## CdGeAs2 (I-42d), interstitial H
ML-HSE06 hybrid DFT results
remark: further charges may be stable
donor ionization energy (1+/0): 0.01 eV

## Ba3Hf3Si2O12 (No. 15), interstitial O (O_i)
ML-HSE06 hybrid DFT results
remark: further charges may be stable
donor ionization energy (1+/0): 2.80 eV

## Cd3Te2S (No. 9), H interstitial (H_i)
ML-HSE06 hybrid DFT results
remark: further charges may be stable
donor ionization energy (1+/0): 0.03 eV

## BiSbO4 (No. 15), substitutional Sn impurity at the Sb site (Sn_Sb)
ML-r2SCAN with HSE06 band edges results
remark: further charges may be stable
donor ionization energy (1+/0): 3.73 eV

## Zn3BeSe4 (No. 121), substitutional Ga impurity at the Zn site (Ga_Zn)
ML-r2SCAN with HSE06 band edges results
remark: further charges may be stable
donor ionization energy (1+/0): 0.23 eV

## Zn3CdS4 (P-43m), Zn on S's site
ML-DD-RSH-CAM results
remark: further charges may be stable
donor ionization energy (1+/0): 1.14 eV

## Cd3Te2Se (No. 9), substitutional Sr impurity at the Cd site (Sr_Cd)
ML-r2SCAN+rVV10 with HSE06 band edges results
remark: further charges may be stable
donor ionization energy (1+/0): 1.58 eV

## HfW2O8 (No. 198), substitutional Sc impurity at the Hf site (Sc_Hf)
ML-HSE06 hybrid DFT results
remark: further charges may be stable
donor ionization energy (1+/0): 4.28 eV

## NaAsO3NH3 (P63), N on O's site
ML-DD-RSH-CAM results
remark: further charges may be stable
donor ionization energy (1+/0): 5.08 eV

## Be5TeS4 (No. 119), S antisite on the Be site (S_Be)
ML-r2SCAN+rVV10 with HSE06 band edges results
remark: further charges may be stable
donor ionization energy (1+/0): 2.36 eV

## AgInGeTe4 (No. 82), substitutional Sr impurity at the Ag site (Sr_Ag)
ML-HSE06 hybrid DFT results
remark: further charges may be stable
donor ionization energy (1+/0): 0.06 eV

## SiO2 (Cc), N on O's site
ML-HSE06 hybrid DFT results
remark: further charges may be stable
donor ionization energy (1+/0): 6.35 eV

## BeCaTe2 (Pmn21), interstitial H
ML-r2SCAN+rVV10 with HSE06 band edges results
remark: further charges may be stable
donor ionization energy (1+/0): 1.67 eV

## Rb2Se2 (No. 189), substitutional N impurity at the Se site (N_Se)
ML-r2SCAN+rVV10 with HSE06 band edges results
remark: further charges may be stable
donor ionization energy (1+/0): 0.91 eV

## LiNbO3 (No. 161), Cu interstitial (Cu_i)
ML-DD-RSH-CAM results
remark: further charges may be stable
donor ionization energy (1+/0): 1.20 eV

## LaSb2 (P21/c), Ge on Sb's site
ML-HSE06 hybrid DFT results
remark: further charges may be stable
donor ionization energy (1+/0): 0.28 eV

## AgMg2InTe4 (No. 121), substitutional Sb impurity at the Te site (Sb_Te)
ML-r2SCAN+rVV10 with HSE06 band edges results
remark: further charges may be stable
donor ionization energy (1+/0): 1.82 eV

## ErMoO4Cl (No. 12), Mo antisite on the Er site (Mo_Er)
ML-r2SCAN with HSE06 band edges results
remark: further charges may be stable; 4f levels left out
donor ionization energy (1+/0): 1.85 eV

## GaAl3As4 (P-43m), As on Ga's site
ML-HSE06 hybrid DFT results
remark: further charges may be stable
donor ionization energy (1+/0): 0.87 eV

## AlSiO3 (No. 162), substitutional I impurity at the O site (I_O)
ML-DD-RSH-CAM results
remark: further charges may be stable
donor ionization energy (1+/0): 2.94 eV

## hexagonal Dy2O3, substitutional Hf impurity at the Dy site (Hf_Dy)
ML-HSE06 hybrid DFT results
remark: further charges may be stable; 4f levels left out
donor ionization energy (1+/0): 0.54 eV

## CdZnS2 (No. 8), substitutional Dy impurity at the Cd site (Dy_Cd)
ML-HSE06 hybrid DFT results
remark: further charges may be stable; 4f levels left out
donor ionization energy (1+/0): 0.02 eV

## Ba6Sn7S20 (No. 15), substitutional La impurity at the Ba site (La_Ba)
ML-r2SCAN+rVV10 with HSE06 band edges results
remark: further charges may be stable
donor ionization energy (1+/0): 0.34 eV

## LaVO4 (I41/amd), interstitial H
ML-HSE06 hybrid DFT results
remark: further charges may be stable
donor ionization energy (1+/0): 1.24 eV